{"compound": "orthorhombic intermetallic V2Ir5Pd", "space_group": "Amm2, no. 38", "system": "(113) face", "method": "ML-RPBE", "E_ads of CO (RPBE) [eV]": -1.79}